Machine-learning estimates, not calculations

According to estimated HSE06 hybrid DFT, the (Zn_{W}–Ti_{W}) defect complex in 2H-WSe2 has a binding energy (Fermi energy at mid-gap, isolated defects minus complex) of -0.04 eV.
At the ML-predicted HSE06 hybrid DFT level, the (Ga_{Al}–Cl_{As}) defect complex in zincblende AlAs shows a binding energy (Fermi energy at the conduction band edge, isolated defects minus complex) of 0.47 eV.
At the ML-r2SCAN meta-GGA level, Sn interstitial migration in orthorhombic YF3 [Pnma] (neutral) shows a migration barrier of 0.74 eV.
At the estimated HSE06 hybrid DFT level, the (Cd_{Si}–Cd_{Si}) defect complex in α-quartz SiO2 shows a binding energy (Cd_{Si}′ + Cd_{Si}′ ⇌ (Cd_{Si}-Cd_{Si})′′, isolated defects minus complex) of 0.37 eV.